Estimates, from a fitted model

For each compound: ML-estimated band gap energy [electronvolts]; ML-estimated melting point [kelvin]; ML-estimated thermal conductivity [W/(cm K)]
EuGeSe3 (No. 14) = 1.8 1200 0.0109
O21Sr2Te2V6 = 2.3 1100 0.0150
Pb2Co0.98Mg0.02TeO6 = 2.3 1300 0.0174
GaSb0.72P0.28 (No. 216) = 1.0 1100 0.090
Ag2EuF6Na = 3.4 1000 0.0130
Zn0.46Mn0.54Ga2Se4 = 2.4 1300 0.0193
Cu4GeS4 = 1.7 1200 0.0112
Cs3GaI6 (No. 163) = 2.7 680 0.00390
Au4O18S3Y2 = 2.8 950 0.0336
Cu1.59Ag0.41ZnSnS4 = 1.5 1200 0.0212
TlIn3S4.25Se0.75 (No. 12) = 1.9 1100 0.0086
HgTe0.92S0.08Cl = 2.1 630 0.00378
HfS1.56Te0.44 (No. 164) = 1.1 1700 0.0384
CuGeO2.5S0.5 = 2.7 1100 0.0244
Mg0.2Sr0.8GeO3 = 5.0 1700 0.0240
La3.3Nd0.7Ti3O12 = 3.9 2000 0.0165